Surrogate-model predictions

ML-predicted r²SCAN+rVV10 predicts that Sn(101) (I4_1/amd) on top of Pd3S(001) (Cmcm) has a separation work of 2.67 J m-2.
ML-predicted r²SCAN+rVV10 predicts that P6/mmm FeSn(10-10) on Pnma Ca2Sn(100) (remark: this method failed a lab check: work of separation) has a separation work of 1.41 J m-2.
ML-predicted r²SCAN+rVV10 predicts that P63/mmc V2AlC(0001) on Pm-3m ScRh3(100) has a separation work of 5.89 J m-2.
ML-predicted r²SCAN+rVV10 predicts that Cu2SiS3(010) (Cc) on top of InN(11-20) (P6_3mc) has a separation work of 1.22 J m-2.
ML-predicted r²SCAN+rVV10 predicts that BaAgSb(10-10) (P6_3/mmc) on top of Rb2PbCl6(110) (Fm-3m) has a separation work of 1.61 J m-2.
ML-predicted r²SCAN+rVV10 predicts that MoB(001) (I4_1/amd) on top of ZrNi3(10-10) (P6_3/mmc) has a separation work of 5.07 J m-2.
ML-predicted r²SCAN+rVV10 gives PmPo(100) (Fm-3m) on top of YIr2(111) (Fd-3m) a separation work of 2.19 J m-2.
ML-predicted r²SCAN+rVV10 predicts that V3Si(110) (Pm-3n) on top of RbHgF3(110) (Pm-3m) (remark: this method failed a lab check: work of separation) has a separation work of 3.87 J m-2.
ML-predicted r²SCAN+rVV10 predicts that Fm-3m AgBr(110) on F-43m GaN(110) has a separation work of 0.97 J m-2.
ML-predicted r²SCAN+rVV10 gives Co2MnGa(110) (Fm-3m) on top of SrNb4O6(001) (P4/mmm) a separation work of 1.78 J m-2.
ML-predicted r²SCAN+rVV10 predicts that NbN(10-10) (P-6m2) on top of YZn(110) (Pm-3m) has a separation work of 2.93 J m-2.
ML-predicted r²SCAN+rVV10 predicts that ScPt3(111) (Pm-3m) on top of TaTe2(20-1) (C2/m) has a separation work of 1.47 J m-2.